Compound, Space group, Theory, Result
orthorhombic La10NiSi5, "Fmm2, no. 42", ML-r²SCAN, product of electrical resistivity ρ and carrier mean free path λ 41.7 ×10⁻¹⁶ Ω m²
orthorhombic Rb7Ti7Bi2I7O45, "Pmm2, no. 25", ML-r²SCAN, vib. free energy (1000 K) -245 meV atom⁻¹